Estimates for ideal, clean interfaces

crystal; theory; remark; result
hexagonal Tc(0001) grown on hexagonal MoP(10-11); ML-estimated r2SCAN+rVV10; -; work of separation (WoS) 4.45 J/m²
orthorhombic RuB2(100) grown on hexagonal Ti2GaN(0001); ML-estimated r2SCAN+rVV10; -; work of separation (WoS) 5.39 J/m²
tetragonal Fe2B(101) grown on rhombohedral Bi2Se3(0001); ML-estimated r2SCAN+rVV10; this method failed a lab check: work of separation; work of separation (WoS) 1.15 J/m²
P63/mmc Mo2GaC(0001) on C2/m TaTe2(20-1); ML-estimated r2SCAN+rVV10; -; work of separation (WoS) 2.07 J/m²
hexagonal YSi2(11-20) grown on monoclinic V2O5(001); ML-estimated r2SCAN+rVV10; this method failed a lab check: work of separation; work of separation (WoS) 1.47 J/m²
tetragonal Na4OI2(001) grown on tetragonal CaZnF4(101); ML-estimated r2SCAN+rVV10; -; work of separation (WoS) 0.57 J/m²
tetragonal In(001) grown on cubic Cu(100); ML-estimated r2SCAN+rVV10; -; work of separation (WoS) 2.15 J/m²
cubic Au(100) grown on tetragonal ZrS(001); ML-estimated r2SCAN+rVV10; -; work of separation (WoS) 1.08 J/m²
cubic ErMg(110) grown on tetragonal Ti3Ge(110); ML-estimated r2SCAN+rVV10; -; work of separation (WoS) 2.51 J/m²
interface between TiAl(101) and La2SiO5(100) (X1 oxyorthosilicate type); ML-estimated r2SCAN+rVV10; this method failed a lab check: a work of adhesion's change between two substrates; interfacial cleavage energy 1.39 J/m²
monoclinic GdNbO4(010) grown on cubic ZnTe(110); ML-estimated r2SCAN+rVV10; -; work of separation (WoS) 0.29 J/m²
cubic PdSb2(110) grown on orthorhombic Rb2ZnCl4(010); ML-estimated r2SCAN+rVV10; this method failed a lab check: work of separation; work of separation (WoS) 0.38 J/m²
cubic Ir3Ge7(100) grown on rhombohedral Ti8C5(01-12); ML-estimated r2SCAN+rVV10; -; work of separation (WoS) 3.11 J/m²
cubic LuRh2(100) grown on cubic GaP(100); ML-estimated r2SCAN+rVV10; this method failed a lab check: work of separation; work of separation (WoS) 3.98 J/m²
cubic SrHg(100) grown on cubic Pd(111); ML-estimated r2SCAN+rVV10; -; work of separation (WoS) 3.02 J/m²
interface between Pt(001) and MoSi2(110) (molybdenum disilicide type); ML-estimated r2SCAN+rVV10; this method has passed no lab check, and failed one on pairs that react; interfacial cleavage energy 4.71 J/m²
rhombohedral RbErS2(10-14) grown on hexagonal SrAgP(0001); ML-estimated r2SCAN+rVV10; -; work of separation (WoS) 0.89 J/m²
cubic Ag(100) grown on cubic Mo3Si(111); ML-estimated r2SCAN+rVV10; -; work of separation (WoS) 2.59 J/m²
orthorhombic Ru5Si3(100) grown on cubic Ca(100); ML-estimated r2SCAN+rVV10; -; work of separation (WoS) 3 J/m²
orthorhombic Ba2In2O5(100) grown on orthorhombic BaCeO3(001); ML-estimated r2SCAN+rVV10; -; work of separation (WoS) 1.97 J/m²
cubic ZnSe(110) grown on tetragonal Na2HgO2(110); ML-estimated r2SCAN+rVV10; -; work of separation (WoS) 0.39 J/m²
cubic ScPt3(100) grown on cubic CdS(110); ML-estimated r2SCAN+rVV10; this method failed a lab check: work of separation; work of separation (WoS) 1.79 J/m²
V(110) on Ru-ended RuSi(111) (caesium chloride structure); ML-estimated r2SCAN+rVV10; this method has passed no lab check, and failed one on pairs that react; interfacial cleavage energy 4.88 J/m²
tetragonal InBi(001) grown on cubic Tl2PtCl6(111); ML-estimated r2SCAN+rVV10; this method failed a lab check: work of separation; work of separation (WoS) 0.31 J/m²